Estimated by a model fitted to DFT

1. P6_3/mmc Ta4AlC3(0001) on R-3m Ba3Nb2O8(01-15): ML-predicted r2SCAN+rVV10 (remark: this method failed a lab check: work of separation) work of separation W_sep 1.6 J/m^2
2. Fd-3m TiW(111) [bcc (111)] on Pbam Ru5Si3(110): ML-predicted r2SCAN+rVV10 work of separation W_sep 5.3 J/m^2
3. P6/mmm MgB2(10-10) on Pm-3m NdB6(111): ML-predicted r2SCAN+rVV10 work of separation W_sep 2.6 J/m^2
4. P6/mmm TaB2(10-11) on Pm-3m Sc3InN(100): ML-predicted r2SCAN+rVV10 work of separation W_sep 3.1 J/m^2
5. Pm-3m TiRu(111) on Pmn2_1 Cu2CdGeS4(010): ML-predicted r2SCAN+rVV10 (remark: this method failed a lab check: work of separation) work of separation W_sep 2.4 J/m^2
6. CoAl(110)/HfSiO4(101) (zircon structure) stack: ML-predicted r2SCAN+rVV10 (remark: this method failed a lab check: a work of adhesion's change between two substrates) work of separation W_sep 1.3 J/m^2
7. Im-3m Na(110) on P2/c YTaO4(001): ML-predicted r2SCAN+rVV10 (remark: this method failed a lab check: work of separation) work of separation W_sep 0.7 J/m^2
8. Pm-3m YZn(100) on R-3m PdCoO2(0001): ML-predicted r2SCAN+rVV10 work of separation W_sep 6.2 J/m^2
9. Cmcm CaAg(001) on Cmcm Sr2Ta2O7(010): ML-predicted r2SCAN+rVV10 (remark: this method failed a lab check: work of separation) work of separation W_sep 1.1 J/m^2
10. P21/m ZrTe3(001) on P21/m TaSe3(001): ML-predicted r2SCAN+rVV10 work of separation W_sep 0.3 J/m^2
11. TiAl(101)/ScB2(10−11) (aluminium diboride structure) stack: ML-predicted r2SCAN+rVV10 (remark: this method has passed no lab check, and failed one on pairs that react) work of separation W_sep 3.2 J/m^2
12. Pna2_1 CdP2(100) on P-3m1 AgScSe2(10-12): ML-predicted r2SCAN+rVV10 work of separation W_sep 0.7 J/m^2
13. I4/mmm WSi2(101) on Pm-3n V3Ge(100): ML-predicted r2SCAN+rVV10 work of separation W_sep 4 J/m^2
14. P63/mmc Tc(0001) on Cmc21 Gd3GaO6(110): ML-predicted r2SCAN+rVV10 (remark: this method failed a lab check: work of separation) work of separation W_sep 1.6 J/m^2
15. Pm-3m LuPd(100) on Fm-3m Pt(111): ML-predicted r2SCAN+rVV10 work of separation W_sep 5.4 J/m^2
16. F-43m GaSb(100) on F-43m YNiSb(110): ML-predicted r2SCAN+rVV10 work of separation W_sep 1.7 J/m^2
17. P6_3/mcm Hf5Ge3(0001) on R-3c FeBO3(0001): ML-predicted r2SCAN+rVV10 (remark: this method failed a lab check: work of separation) work of separation W_sep 2.8 J/m^2
18. Rh(111)/LaScO3(010) (orthorhombic perovskite structure) stack: ML-predicted r2SCAN+rVV10 (remark: this method failed a lab check: a work of adhesion's change between two substrates) work of separation W_sep 1.6 J/m^2
19. R-3m B(11-20) on Pnma Ca2SiO4(100): ML-predicted r2SCAN+rVV10 work of separation W_sep 2.9 J/m^2
20. Pnma GdAlO3(100) on R-3m CdCN2(01-12): ML-predicted r2SCAN+rVV10 work of separation W_sep 1.2 J/m^2
21. P4/nmm HfSiS(001) on R-3 MnTiO3(10-14): ML-predicted r2SCAN+rVV10 (remark: this method failed a lab check: work of separation) work of separation W_sep 0.6 J/m^2
22. Pnnm NiSb2(101) on Im-3m Fe(100): ML-predicted r2SCAN+rVV10 work of separation W_sep 2.7 J/m^2
23. P6_3mc AlN(11-20) on Pcca BiGaO3(001): ML-predicted r2SCAN+rVV10 work of separation W_sep 2.6 J/m^2
24. Fd-3m LaRu2(111) on P6_3/mmc Zr(0001): ML-predicted r2SCAN+rVV10 work of separation W_sep 2.8 J/m^2